Crystal, Theory, Remark, Result
ScH2 on InP(001), ML-r2SCAN, -, interface energy -0.17 J/m²
Nb₃₃Ge₁₇Se₃₅Hf₁₅ glass, ML-r²SCAN+rVV10, a learned potential made the glass, Young's modulus 84 GPa